## CsP$_2$RbSe$_7$(0001) in No. 160
ML-r2SCAN results
valence band maximum below the vacuum level: 4.7 eV